Formula	Space group	System	Functional	Remark	Result
In0.125Ga0.875N/ZnO on ZnO(10−10)	-	-	ML-HSE06 with spin–orbit coupling	-	estimated first layer's gap 2.64 eV
monoclinic Ba₂CuZrO₆	P2₁/c, No. 14	-	ML-r2SCAN+U	-	elastic constant (C33) 209 GPa
monoclinic Tl₄P₂S₆	C2/m, No. 12	-	ML-DFT-r2SCAN	-	strongest infrared line's intensity 699 km/mol
tetragonal LaRhAl₄B₂	P4/mmm, No. 123	-	ML-DFT-r2SCAN	probably metallic, and in good metals electrons carry most of the heat	minimum lattice thermal conductivity 1.35 W/(m K)
tetragonal Y₂Fe₄N₃Al	P4̄m2, No. 115	-	ML-DFT-r2SCAN	-	resistivity times mean free path 34.9 ×10⁻¹⁶ Ω m²
orthorhombic Co₂Mg₂In	Cmmm, No. 65	(001) surface plane	ML-DFT-r2SCAN	-	tensile surface stress averaged over directions 0.96 N/m
tetragonal Cd₂CuTeO₆	I4/m, No. 87	-	ML-DFT-r2SCAN	-	largest atomic moment 0.69 μB
amorphous Al₁₇.₄Ta₁₆.₁O₆₆.₄	-	-	ML-r2SCAN+rVV10	a learned potential made the glass	mean coordination of the cations 5.07
monoclinic Au₅Al	C2/m, No. 12	-	ML-DFT-r2SCAN	-	reflectance (450 nm) 54.5 %
hexagonal KSnSb	P6₃mc, No. 186	-	ML-r2SCAN+rVV10	-	hole density of states mass 0.79 m_e
monoclinic SrSi₉Zn₃	C2/m, No. 12	-	ML-DFT-r2SCAN	-	reflectance (550 nm) 47.7 %
orthorhombic Ba₃CrSi₂O₉	C222₁, No. 20	-	ML-r2SCAN+U	-	mean field temperature 6.9 K
Ba6Ca2MgB2P6O27	C2/m	-	ML-DFT-r2SCAN	-	vibrational free energy (600 K) -26 meV/atom
monoclinic ZrAs₂S₇	P2₁, No. 4	-	ML-r2SCAN and r2SCAN+rVV10	-	birefringence 0.402
tetragonal Ti₂₄Al₃ZnCuAg₃	I4/mmm, No. 139	-	ML-DFT-r2SCAN	-	volume 16.8 Å³ per atom
Li2MgPdO4	P2/m	-	ML-DFT-r2SCAN	-	distance to the next conduction band 1.04 eV